crystal  space group  functional  predicted E$_{g}$ [eV]
LaBO3  Cmc21  ML-DFT-HSE06  6.40